Formula, Method, Remark, W_sep [J m-2]
RuIn3(001) (P4_2/mnm) on a HgCdTe2(100) (P-4m2) [zincblende (110)] substrate, ML-r2SCAN+rVV10, this method failed a lab check, 1.2
zirconium digermanide (010) (Cmcm) on an yttrium phosphide (100) (Fm-3m) substrate, ML-r2SCAN+rVV10, this method failed a lab check, 1.6
"aluminum(100) (Fm-3m) on a SrMg2As2(0001) (P-3m1) substrate, coincidence cell 2", ML-r2SCAN+rVV10, this method failed a lab check, 0.9
zinc rhodium oxide (111) (Fd-3m) on a TmNiSb(110) (F-43m) substrate, ML-r2SCAN+rVV10, this method failed a lab check, 3.0
gallium oxide (100) (C2/m) on a NaScO2(10-14) (R-3m) substrate, ML-r2SCAN+rVV10, this method failed a lab check, 1.3
Fm-3m BaO(100) on Pm-3m FeNi3(100), ML-r2SCAN+rVV10, this method failed a lab check, 1.5
P63/mcm Zr5Al3C(10-10) on F-43m ZnS(110), ML-r2SCAN+rVV10, this method failed a lab check, 1.6
titanium trialuminide (001) (I4/mmm) on a barium disilicate (100) (Pnma) substrate, ML-r2SCAN+rVV10, this method failed a lab check, 0.4
Ag5SbS4(010) (Cmc2_1) on a Te4O9(0001) (R-3) substrate, ML-r2SCAN+rVV10, this method failed a lab check, 0.3
barium chloride (001) (Pnma) on a MgSe2(110) (Pa-3) substrate, ML-r2SCAN+rVV10, this method failed a lab check, 0.6
gold(111) (Fm-3m) on a gallium nitride (0001)A (P6_3mc) substrate, ML-r2SCAN+rVV10, this method failed a lab check, 2.0
tellurium trioxide (01-12) (R-3c) on a lithium sulfide (111) (Fm-3m) substrate, ML-r2SCAN+rVV10, this method failed a lab check, 1.5